Estimates, from a fitted model

Columns: ML-estimated melting temperature [K]; ML-estimated volume per atom [Å³]; ML-estimated shear modulus [GPa]
La2Ga2Te is 1704 27.2 33.6
Bi4Ho is 864 30.8 15.0
IrLaGe2 (Cmcm) is 1792 20.5 41.3
Au2Lu is 1872 19.45 49.5
In2SbS6Ag3 is 976 22.6 15.5
I2O7 is 465 14.39 23.7
Ti2Na2O5 (P2_1/c) is 1307 12.70 45.4
ZnNiLu4 is 1196 23.1 30.4